formula & symmetry & method & result \\
\hline
La6Y4Al5Ga30 & #1 & ML-r2SCAN meta-GGA & ε″ (interband, 0.5 eV) 88 \\
Sr2Ga2O5 & P-1 & ML-r2SCAN meta-GGA & theoretical density 4.82 g/cm3 \\
Dy2CdTe4 & #227 & ML-r²SCAN+rVV10 shifted to the HSE06 gap & theoretical maximum power conversion efficiency of a 0.5 μm thick solar cell from direct absorption 14.0 % \\
Ti3Nb4Zn2Ru7 & #1 & ML-r2SCAN meta-GGA & reflectance at 450 nm 59.8 % \\